Estimated by a model fitted to DFT

Formula; Functional; Separation work [J m-2]
fcc copper(100) on top of tetragonal CuAu(001); ML-estimated r2SCAN+rVV10; 3.45